These calculated values have been blurred a little, so none is exact

{"formula": "polar orthorhombic HfO2", "case": "interstitial O atom as a nearest neighbour of Zr at a site normally held by Hf", "xc": "approximate HSE06", "binding energy when E_F lies at mid-gap [eV]": -0.05}